1. amorphous Zr52Y42Al6 oxide: ML-r2SCAN (remark: a learned potential made the glass) static dielectric constant 21.0
2. amorphous As10Ge20Se53Te17: ML-r2SCAN (remark: a learned potential made the glass) static dielectric constant 11.0
3. Ba–Se glass (61 at.% Ba and 39 at.% Se): ML-r2SCAN (remark: a learned potential made the glass) static dielectric constant 17.3
4. Si₀.₈₄₇N₀.₁₅₃:H glass (15 at.% H, 2.318 g/cm3): ML-r2SCAN (remark: a learned potential made the glass) static dielectric constant 14.5
5. Hf-Al-W-O-N glass (cation ratio Hf:Al:W = 43:35:22, N/(N+O) = 0.5): ML-r2SCAN (remark: a learned potential made the glass) static dielectric constant 18.3
6. W–Si–Te–Se glass (8 at.% W, 22 at.% Si, 43 at.% Te and 27 at.% Se): ML-r2SCAN (remark: a learned potential made the glass) static dielectric constant 10.5
7. Nb₀.₄Ge₀.₃Zr₀.₃Ox glass: ML-r2SCAN (remark: a learned potential made the glass) static dielectric constant 15.8
8. Te₀.₆₄Si₀.₂₂Y₀.₁Ta₀.₀₄Ox glass: ML-r2SCAN (remark: a learned potential made the glass) static dielectric constant 15.5
9. Ga–In–Se glass (32 at.% Ga, 28 at.% In and 40 at.% Se): ML-r2SCAN (remark: a learned potential made the glass) static dielectric constant 21.1
10. Ti₀.₆₄B₀.₂₈Al₀.₀₈Ox glass: ML-r2SCAN (remark: a learned potential made the glass) static dielectric constant 17.8
11. Zr₀.₅₁Ba₀.₄₉Ox glass: ML-r2SCAN (remark: a learned potential made the glass) static dielectric constant 17.6
12. Zr₀.₄₅Ga₀.₂₈Al₀.₁₄In₀.₁₃Ox glass: ML-r2SCAN (remark: a learned potential made the glass) static dielectric constant 16.8
13. YWOx glass (Y:W = 83:17): ML-r2SCAN (remark: a learned potential made the glass) static dielectric constant 18.5
14. tellurium germanium titanium oxide glass (Ge/(Te+Ge+Ti) = 0.29, Ti/(Te+Ge+Ti) = 0.09): ML-r2SCAN (remark: a learned potential made the glass) static dielectric constant 16.6
15. Ge–Te–Se glass (46 at.% Ge, 13 at.% Te and 41 at.% Se): ML-r2SCAN (remark: a learned potential made the glass) static dielectric constant 21.2
16. amorphous Hf58Al22La20 oxide: ML-r2SCAN (remark: a learned potential made the glass) static dielectric constant 18.3
17. Zn₀.₄₆Hf₀.₃₃In₀.₂₁Ox glass: ML-r2SCAN (remark: a learned potential made the glass) static dielectric constant 16.5
18. Sn₀.₆₁Al₀.₂₆In₀.₁₃Ox glass: ML-r2SCAN (remark: a learned potential made the glass) static dielectric constant 13.5
19. Si₀.₆₇Nb₀.₂₂B₀.₁₁Ox glass: ML-r2SCAN (remark: a learned potential made the glass) static dielectric constant 5.54
20. Sb–Se glass (3 at.% Sb and 97 at.% Se): ML-r2SCAN (remark: a learned potential made the glass) static dielectric constant 8.9
21. Ta–Si–As–Te glass (7 at.% Ta, 10 at.% Si, 13 at.% As and 70 at.% Te): ML-r2SCAN (remark: a learned potential made the glass) static dielectric constant 22.2
22. Ba–Ge–As–Se glass (15 at.% Ba, 24 at.% Ge, 21 at.% As and 40 at.% Se): ML-r2SCAN (remark: a learned potential made the glass) static dielectric constant 15.0
23. Si₀.₁₅₇B₀.₁₂₉C₀.₇₁₄:H glass (30 at.% H, 2.847 g/cm3): ML-r2SCAN (remark: a learned potential made the glass) static dielectric constant 9.9
24. Si₀.₃₅Nb₀.₂₈Al₀.₂₃Hf₀.₁₄Ox glass: ML-r2SCAN (remark: a learned potential made the glass) static dielectric constant 9.3
25. Zr-Si-B-O-N glass (cation ratio Zr:Si:B = 46:39:15, N/(N+O) = 0.11): ML-r2SCAN (remark: a learned potential made the glass) static dielectric constant 11.5
26. Si₀.₄₂Ge₀.₃₈B₀.₂Ox glass: ML-r2SCAN (remark: a learned potential made the glass) static dielectric constant 4.38
27. Y₀.₅₈Na₀.₄₂Ox glass: ML-r2SCAN (remark: a learned potential made the glass) static dielectric constant 14.1
28. Zn₀.₄Zr₀.₂₃Sn₀.₂₁W₀.₁₆Ox glass: ML-r2SCAN (remark: a learned potential made the glass) static dielectric constant 16.6
29. Zr-Hf-O-N glass (cation ratio Zr:Hf = 79:21, N/(N+O) = 0.5): ML-r2SCAN (remark: a learned potential made the glass) static dielectric constant 29.1
30. Ge–As–Se–S glass (6 at.% Ge, 6 at.% As, 17 at.% Se and 71 at.% S): ML-r2SCAN (remark: a learned potential made the glass) static dielectric constant 5.74
31. amorphous Si74Hf26 oxynitride with 25% N: ML-r2SCAN (remark: a learned potential made the glass) static dielectric constant 7.8
32. amorphous N55Si45 at 2.738 g/cm³: ML-r2SCAN (remark: a learned potential made the glass) static dielectric constant 8.5